Read every value below as a machine-learned estimate of what the stated method would give, not as a calculation or measurement. Some random noise has been added.

The estimated r2SCAN value of the best-site segregation energy for the Ni_i defect sitting between the amorphous HfO2 film and the Ge(001) surface (remark: an idealized interface; a learned potential made the glass) is about -0.4 eV.
For Bi on the Si sublattice in the interfacial region of PdCoO2 (delafossite)/Si(111) (remark: an idealized interface), the segregation energy per atom (most stable interface position minus a position inside the semiconductor) at the estimated r2SCAN level of theory is -3.7 eV.
Result for a substitutional Bi atom located at the SiGe(001)/YGa2 boundary (remark: an idealized interface), estimated r2SCAN level, segregation energy (best interface site versus semiconductor bulk, negative values favour pile-up): 0.0 eV.
When Pd5B2 on Ge(111) with Ti at an interstitial site at the interface (remark: an idealized interface) is treated with estimated r2SCAN, the segregation energy is -2.2 eV.
In this work, the segregation energy (dopant energy at the best interface site minus that inside the semiconductor) for a single Ta interstitial sitting between the YSi film and the SiGe(001) surface (remark: an idealized interface) at the estimated r2SCAN level is -2.40 eV.
Property: segregation energy (best interface site versus semiconductor bulk, negative values favour pile-up); system: Se on a host lattice site at an interface site in the WC/Si(111) stack (remark: an idealized interface); estimated r2SCAN value: about -2.46 eV.
The short answer is that the estimated r2SCAN interface segregation energy for NiSi (MnP type) on Ge(111) with the Ni interstitial at the interface (remark: an idealized interface) is -1.7 eV.
What does estimated r2SCAN give for the bulk-to-interface transfer energy (dopant energy at the best interface site minus that in the semiconductor) of the B interstitial located at the Ge(111)/La5Si3 boundary (remark: an idealized interface)? -4.1 eV.
The estimated r2SCAN prediction for the best-site segregation energy of an interstitial Cr atom where ScPt3 meets Si(111) (remark: an idealized interface) is -1.23 eV.
The dopant segregation energy (best interface site relative to the semiconductor interior, negative if the interface is preferred) that estimated r2SCAN assigns to one Se atom in place of a host Si atom at the interface that Si(111) forms with CaAl2 (relaxed from COD 1010450) (remark: an idealized interface) is -1.8 eV.
With estimated r2SCAN, the bulk-to-interface segregation energy for the Pd interstitial at the plane of contact between Ir and Si(110) (remark: an idealized interface) is about -1.59 eV.
